Estimates, from a fitted model

# ML-estimated band gap [eV]; ML-estimated bulk modulus K [GPa]; ML-estimated volume per atom [Å³/atom]; ML-estimated ΔH_f [eV/atom]; ML-estimated modulus of rigidity [gigapascals]
YKCs$_2$I$_6$: 3.84, 11, 47.9, -1.7, 5.7
Mg0.75Pb0.25Se (Fm-3m): 1.97, 55, 23.0, -1.2, 33.5
In$_{0.53}$Ga$_{0.37}$Cr$_{0.025}$Al$_{0.075}$As: 0.88, 67, 25.3, -0.33, 33.1
AgZnPS$_3$ (C2/c, #15): 2.61, 45, 20.1, -0.49, 19.9
CdIScSe$_2$: 1.95, 32, 27.7, -1.3, 17.1
Hf$_{0.02}$W$_{0.98}$S$_2$: 2.06, 57, 17.81, -0.9, 41.7
CaZrO0.62S2.38: 2.45, 80, 19.77, -2.4, 41.3
Na3CoSn2ClO6: 2.49, 76, 14.03, -1.9, 32.9
Sr$_{1.8}$Ba$_{0.2}$MgP$_2$: 1.80, 46, 27.0, -1.2, 29.6
TiNaCsS$_3$: 1.86, 27, 26.4, -1.5, 14.3
ZnCd$_3$S$_2$Cl$_4$: 3.27, 34, 24.1, -1.2, 13.8
Cu$_{2.09}$Zn$_{1.06}$Ge$_{0.95}$Se$_{3.76}$S$_{0.24}$: 1.43, 68, 21.6, -0.46, 28.4
VTe$_{0.1}$S$_{1.9}$: 0.46, 52, 17.83, -0.9, 27.1
ZrAg2S3O12: 4.24, 48, 13.32, -1.7, 22.9
Rb$_{3.2}$Na$_{0.8}$LiH$_3$S$_4$O$_{16}$: 7.42, 26, 14.22, -1.8, 13.6
NaKCsI$_3$: 5.19, 12, 44.1, -1.6, 5.9